{"compound": "β-cobalt metal", "system": "single gallium impurity atom", "method": "ML-DFT (r2SCAN)", "solution energy relative to the elemental solute [eV]": -0.52}
{"compound": "hexagonal elemental phosphorus", "space_group": "#194", "system": "single germanium impurity atom", "method": "ML-DFT (r2SCAN)", "solution energy relative to the elemental solute [eV]": 0.49}